Neural-network predictions (not first-principles results).

| crystal | space group | system | functional | remark | result |
|---|---|---|---|---|---|
| tetragonal TaMoN(001) on a tetragonal CdSnP₂(100) substrate | - | - | ML-r2SCAN+rVV10 | this method failed a lab check | work of separation (WoS) 1.15 J m-2 |
| tetragonal Sr₃Zr₂O₇ | I4/mmm | Sr vacancy hopping, ion charge: 2, path: the easiest | ML-HSE06 on a learned potential's paths | - | activation energy for migration 1.34 eV |
| P63/mmc Zr(10-10) on Fm-3m Na2S(110), fit 2 | - | - | ML-r2SCAN+rVV10 with HSE06 band edges | this method failed a lab check | electron injection barrier 0.25 eV |
| Cmcm MgTi2O5(110) on Pnma GaO2H(100) | - | - | ML-r2SCAN+rVV10 with HSE06 band edges | - | valence band offset ΔEv (positive if lower in GaO₂H) 0.55 eV |
| Sb₄₃B₁₂Se₃₈S₇ glass | - | - | ML-r2SCAN+rVV10 | a learned potential made the glass | dens. 4.92 g/cc |
| Bi11Sc12InO36 | P1 | - | ML-r2SCAN | - | estimated band-gap energy 3.08 eV |
| orthorhombic MnRh₄Pt | Cmmm | - | ML-r2SCAN | - | bulk modulus 238 GPa |
| tetragonal MgCu₂Tl | P4/mmm | - | ML-r2SCAN | - | elastic shear modulus 25.0 GPa |